| Formula | Method | Remark | Valence band step from Ba0.5Sr0.5Zr0.75Sn0.25O3 to Ca0.5Pb0.5Zr0.75Sn0.25O3 [eV] |
|---|---|---|---|
| Ca0.5Pb0.5Zr0.75Sn0.25O3/Ba0.5Sr0.5Zr0.75Sn0.25O3 on Sr0.5Ca0.5TiO3(001) | an ML model of a dielectric-dependent hybrid + spin-orbit coupling | this method failed a lab check | 1.65 |